# Approximate values from a learned model for materials that may not exist (not simulated directly)

1. CsBiO$_{3}$ (space group C2/c): ML-r²SCAN+U+rVV10 hole mass 9.7 m_e
2. Zn$_{2}$(AsN$_{4}$)Br (space group P2$_{1}$/m): ML-r²SCAN+U hole mass 1.87 m_e
3. Bi3SbSe6 (space group Cmc21): ML-r²SCAN+rVV10 hole mass 0.99 m_e
4. HoPO$_{4}$ (space group I4$_{1}$/a): ML-DFT-r2SCAN hole mass 3.7 m_e